# ML estimates for real and hypothetical materials (not first-principles results)

ML-r²SCAN+rVV10 run on NbAl5 [P6322, #182], (0001) surface finished: work function φ = 4.2 eV